EuF₅Ni [F4̄3m] by ML-HSE → predicted band gap 3.26 eV